compound; space group; theory; result
Th5P4Se(105); Immm; ML-RPBE; DFT-RPBE adsorption energy E_ads of N -0.61 eV
LiBaAs(20-21); P63/mmc; ML-RPBE; DFT-RPBE adsorption energy E_ads of H 0.29 eV